{"compound": "amorphous Si69Sc28Ti3 oxynitride with 35% N", "method": "ML-HSE06", "remark": "a learned potential made the glass", "estimated band gap E_g including band-tail states [eV]": 3.86}
{"compound": "triclinic MgMoO₄·H₂O", "space_group": "P-1", "system": "Al_Mg", "method": "ML-HSE06", "remark": "further charges may be stable", "(0/−1) CTL above the VBM [eV]": 5.61}
{"compound": "cubic Sr₅Sc₃Rh₃O₁₈", "space_group": "Im-3", "method": "ML-r2SCAN", "Drude plasma energy ħΩ_p [eV]": 1.24}
{"compound": "Ru(0001) deposited on CaMoO₄(112) (scheelite type)", "method": "ML-r2SCAN+rVV10 with HSE06 band edges", "n-type SBH [eV]": 0.81}
{"compound": "triclinic HfZrTi₃N", "space_group": "P-1", "system": "(011) surface plane", "method": "ML-r2SCAN", "WF [eV]": 3.55}
{"compound": "orthorhombic CaSc₁₂Co₂B₅", "space_group": "Cmmm", "system": "(131) surface plane", "method": "ML-PBEsol", "specific surface energy [J m⁻²]": 1.34}
{"compound": "junction between ZnSe and Al₀.₃₇₅Ga₀.₆₂₅As₀.₆₂₅P₀.₃₇₅ (substrate: In₀.₁₈₇₅Al₀.₁₈₇₅Ga₀.₆₂₅As(110))", "method": "ML-HSE06 + spin-orbit coupling", "remark": "this method failed a lab check", "ΔE_c (Al₀.₃₇₅Ga₀.₆₂₅As₀.₆₂₅P₀.₃₇₅ relative to ZnSe) [eV]": 0.27}
{"compound": "monoclinic Li₃Hf₂Al₂Ag₃O₁₀", "space_group": "Cm", "method": "ML-HSE06", "estimated electronic band gap [eV]": 3.26}
{"compound": "monoclinic GaTi₆TaO₁₆", "space_group": "C2/m", "method": "ML-r2SCAN+U", "remark": "without LO-TO splitting", "highest-frequency Γ mode without LO–TO splitting [cm-1]": 854}
{"compound": "Cd-doped Cu at 450 K", "method": "ML-r2SCAN", "ΔG_seg (bulk → GB) [eV]": -0.52}
{"compound": "ZnSn2Si2O7", "space_group": "P-421m", "method": "ML-r2SCAN", "estimated electronic band gap [eV]": 3.05}
{"compound": "monoclinic Sb₂SeTe₂", "space_group": "P2₁/c", "system": "N_Se", "method": "ML-r2SCAN+rVV10 with HSE06 band edges", "remark": "further charges may be stable", "(0/−1) CTL above the VBM [eV]": 0.01}
{"compound": "monoclinic RbPdS₃", "space_group": "C2/c", "method": "ML-HSE06", "estimated electronic band gap [eV]": 1.84}
{"compound": "hexagonal KMgI₃", "space_group": "P6₃/mmc", "system": "(10-10) surface plane", "method": "ML-r2SCAN+rVV10", "ionisation energy [eV]": 5.78}
{"compound": "monoclinic Ba₄Hf₃Se₁₀", "space_group": "Cm", "method": "ML-r2SCAN and r2SCAN+rVV10", "ε_inf": 7.81}
{"compound": "PbPt on a ZrO₂ substrate", "method": "ML-r2SCAN", "remark": "a learned potential made the glass; this method failed a lab check", "eWF [eV]": 4.25}
{"compound": "Se₀.₅₁Zr₀.₄₉ glass", "method": "ML-r2SCAN", "remark": "a learned potential made the glass", "zero-frequency dielectric constant": 18.9}
{"compound": "RhGe/diamond(001) Schottky contact", "method": "ML-r2SCAN", "interface energy per unit area [J m⁻²]": 4.25}
{"compound": "MgTiNiSn", "space_group": "P42/mmc", "method": "ML-r2SCAN", "Drude plasma energy ħΩ_p [eV]": 2.57}
{"compound": "VIrZn2", "space_group": "Fm-3m", "system": "(110) surface", "method": "ML-r2SCAN", "WF [eV]": 4.64}
{"compound": "film of Al₀.₈Ge₀.₂O₀.₆₄N₀.₆₄ on InGaAs₂", "method": "ML-r2SCAN with hybrid band edges", "remark": "a learned potential made the glass; this method failed a lab check", "ΔE_c (Al₀.₈Ge₀.₂O₀.₆₄N₀.₆₄ relative to InGaAs₂) [eV]": 2.10}
{"compound": "PaCoC2", "space_group": "P4/nmm", "system": "Pa and C on each other's sites, charge: 0", "method": "ML-r2SCAN", "total energy change on exchanging the positions of two nearby atoms [eV]": 9.06}
{"compound": "tetragonal ZrSiO", "space_group": "P4/nmm", "system": "V_Zr⁰, Zr-rich", "method": "ML-r2SCAN", "ΔE_f [eV]": 4.02}
{"compound": "cubic V₃W", "space_group": "Pm-3n", "system": "(211) surface plane", "method": "ML-r2SCAN", "specific surface energy [J m⁻²]": 2.91}
{"compound": "junction between SiSn (3.125% Sn) and In₀.₃₁₂₅Ga₀.₆₈₇₅P₀.₉₃₇₅Sb₀.₀₆₂₅ (substrate: Si(110))", "method": "ML-HSE06 + spin-orbit coupling", "remark": "this method failed a lab check", "ΔE_v (Si₀.₉₆₈₇₅Sn₀.₀₃₁₂₅ relative to In₀.₃₁₂₅Ga₀.₆₈₇₅P₀.₉₃₇₅Sb₀.₀₆₂₅) [eV]": -0.16}
{"compound": "1L HfS₂/NiSi₂(110) interface", "method": "ML-r2SCAN+rVV10 with HSE06 band edges", "remark": "this method failed a lab check", "n-type SBH [eV]": 0.32}
{"compound": "monoclinic Li₃ZrCd₃Si₂H₃O₁₂", "space_group": "P2₁", "method": "ML-HSE06", "estimated electronic band gap [eV]": 4.49}
{"compound": "rhombohedral CaCuZrNbO₆", "space_group": "R3", "method": "ML-HSE06", "ΔE_f [eV atom⁻¹]": -2.73}
{"compound": "cubic ordered MgTe₀.₈₇₅Se₀.₁₂₅", "space_group": "F-43m", "system": "V_Mg migration, ion charge: 2, path: the easiest", "method": "ML-HSE06 on a learned potential's paths", "migration energy ΔE_m [eV]": 0.77}
{"compound": "rhombohedral cadmium aluminate (CdAl₂O₄)", "space_group": "R-3", "method": "ML-r2SCAN, quasi-harmonic to first order", "mean linear thermal expansion coefficient at room temperature from r2SCAN [ppm/K]": 0.2}
{"compound": "monoclinic LiDyO₂", "space_group": "P2₁/c", "method": "ML-DD-RSH-CAM", "remark": "4f levels left out", "estimated electronic band gap [eV]": 7.22}
{"compound": "monoclinic TiV₄CuO₁₃", "space_group": "C2/c", "method": "ML-r2SCAN+U", "hole mass [mₑ]": 11.0}